Machine-learning estimates, not calculations

indium phosphide, complex of scandium replacing indium and a fluorine interstitial by surrogate HSE -> binding energy (positive if they attract) (Sc_In(0) + F_i(-1) → Sc_In–F_i(-1)) 0.32 eV
magnesium oxide, arsenic diffusing interstitially, net charge 0 by surrogate HSE -> migration barrier 0.61 eV